amorphous Hf41Ca35Mg18Sr6 oxynitride with 50% N | ML-r2SCAN+rVV10 (remark: a learned potential made the glass) | formation energy: -2.3 eV per atom